ML-r2SCAN+rVV10 gives KLaS2 in P63/mmc an electron effective mass for density of states calculations of 1.80 m_e.
ML-r2SCAN+rVV10 predicts that ZnCd2Te2S in P1 has an electron effective mass for density of states calculations of 0.121 m_e.
ML-r2SCAN+rVV10 gives Tl3AsS3 in Aem2 an electron effective mass for density of states calculations of 0.55 m_e.
ML-r2SCAN gives Sr2ZnSeO6 in R-3m an electron effective mass for density of states calculations of 0.37 m_e.
ML-r2SCAN gives Ca4Hf4GeSi3O20 in P1 an electron effective mass for density of states calculations of 0.69 m_e.
ML-r2SCAN+rVV10 predicts that C10H6CuN4CoS4 in P42/mmc has an electron effective mass for density of states calculations of 8.0 m_e.
ML-r2SCAN predicts that Na2In2Sb7As in P21/m has an electron effective mass for density of states calculations of 0.34 m_e.
ML-r2SCAN+U+rVV10 gives Co3Cs6Cl14 in Aea2 an electron effective mass for density of states calculations of 10.0 m_e.
ML-r2SCAN predicts that KTlMgSnO4 in R3c has an electron effective mass for density of states calculations of 0.98 m_e.
ML-r2SCAN gives YSeF in P-6m2 an electron effective mass for density of states calculations of 0.44 m_e.
ML-r2SCAN predicts that AgH2Cl3 in Pnma has an electron effective mass for density of states calculations of 0.45 m_e.
ML-r2SCAN predicts that Zr7Na4GeP12O48 in Pm has an electron effective mass for density of states calculations of 8.6 m_e.